Machine-learning estimates

According to ML-DFT (r2SCAN), the (100) surface of V5CoGa2 in Pbam has a WF of 4.30 eV.
According to ML-r2SCAN+rVV10, a-Se₃₉Ge₃₈Si₂₃ (remark: a learned potential made the glass) has a mass density of 4.20 g/cm^3.
At the ML-DFT (r2SCAN) level, the (1 1 0) surface of Co₅NiSi₄ in P4/mmm shows a C adsorption energy (r2SCAN) of 2.09 eV.
At the ML-DFT (r2SCAN) level, the interface between LaB₆ and InAs (110) shows a specific interfacial energy of 1.10 J/m2.